* AgIn$_{3}$P$_{2}$Se$_{2}$ (P$\bar{4}$m2, No. 115): ML-r2SCAN+rVV10, quasi-harmonic to first order mean linear thermal expansion at 300 K by r2SCAN 3.2 10⁻⁶/K
* Y$_{2}$BAl$_{6}$Ge$_{4}$ (R$\bar{3}$m, No. 166): ML-r²SCAN estimated band gap 0.00 eV